* a-Te0.67Ge0.18Se0.08In0.07: ML-r2SCAN (remark: a learned potential made the glass) low-frequency dielectric constant 27.0
* MoS2(0001) [P63/mmc]/RbAlF4(001) [P4/mbm]: ML-r2SCAN+rVV10 with HSE06 band edges valence-band edge of MoS2 above that of RbAlF4 2.02 eV
* Ca8Hf3SiO16 (Pbca), (001) face: ML-r2SCAN surface energy 1.10 J/m^2
* amorphous Si0.7Lu0.3O1.13N0.48 on GaN: ML-r2SCAN with hybrid band edges (remark: a learned potential made the glass; this method failed a lab check) ΔE_c (Si0.7Lu0.3O1.13N0.48 relative to GaN) 2.70 eV
* WIr2MnB4 (Amm2): ML-r2SCAN Drude plasma frequency 3.44 eV
* PdPt (I41/amd), (112) face: ML-r2SCAN surface energy 1.67 J/m^2
* AlCl2F (Immm): ML-r2SCAN G 26.1 GPa
* interface between C49-TiSi2 and H-terminated diamond(110): ML-r2SCAN areal energy density of the interface 0.71 J/m^2
* film of Zr2N2S(0001) [P63/mmc] on TiC(100) [Fm-3m]: ML-r2SCAN+rVV10 (remark: this method failed a lab check) work of separation 1.72 J/m^2
* Ge with a Hf0.6Y0.4O1.54N0.17 overlayer: ML-r2SCAN with hybrid band edges (remark: a learned potential made the glass; this method failed a lab check) ΔE_c (Hf0.6Y0.4O1.54N0.17 relative to Ge) 2.45 eV
* RbSc2Au3 (P6/mmm), (11-20) face: ML-r2SCAN surface energy 0.67 J/m^2
* MgVB4 (P6/mmm): ML-r2SCAN formation energy per atom -0.47 eV/atom
* V6SiC4 (Cmcm): ML-r2SCAN average linear thermal expansion coefficient at 300 K 6.4 ppm/K
* amorphous Ge8P19Te34Se39: ML-r2SCAN+rVV10 (remark: a learned potential made the glass) tensile modulus 16.8 GPa
* Zr3HfN (Cmcm), neutral N vacancy, N-rich: ML-r2SCAN formation enthalpy 4.43 eV
* KCuS (Pnma), Cl-for-S substitution, in the growth that favours it most: ML-r2SCAN+rVV10 with HSE06 band edges (remark: further charges may be stable) defect formation enthalpy with the Fermi energy at midgap 2.46 eV
* CrS (R-3m), (0001) surface: ML-r2SCAN surface energy 0.24 J/m^2
* ThSiO4 (Ia-3d), Si vacancy: ML-r2SCAN with HSE06 band edges (remark: further charges may be stable) (+1/0) level relative to the valence band maximum 1.88 eV
* Pd3AsS5 (P212121): ML-r2SCAN predicted band gap 0.00 eV
* SrZr0.75Ti0.25O3–PbHfO3 heterointerface, pseudomorphic on PbSnO3(001): an ML model of a dielectric-dependent hybrid+SOC (remark: this method failed a lab check) conduction-band edge of PbHfO3 above that of SrZr0.75Ti0.25O3 -0.19 eV
* amorphous aluminum yttrium silicon oxynitride (Al0.72Y0.24Si0.04O0.943N0.385): ML-r2SCAN with HSE06's shift (remark: a learned potential made the glass; this method failed a lab check) predicted Tauc band gap 4.53 eV
* Ni8InB15O32 (P1): ML-r2SCAN+U G 113 GPa
* FrOH·H2O (Amm2), at 300 K: ML-r2SCAN κ_L (isotopically pure) 1.38 W m-1 K-1
* W2Ir5Pt5 (R32): ML-r2SCAN Drude plasma frequency 3.48 eV